# A fitted model's guesses for possibly hypothetical materials

ML-DD-RSH-CAM run on Rb2Ba3In2W2O13 (space group P2_1/c), strontium atom occupying a rubidium lattice site (remark: further charges may be stable) finished: transition level above valence band (0/-1) = 5.29 eV
ML-r2SCAN with HSE06 band edges run on Ag6W3O8(TeO3)4 (space group C2/c), nitrogen atom occupying a tellurium lattice site (remark: further charges may be stable) finished: transition level above valence band (0/-1) = 1.16 eV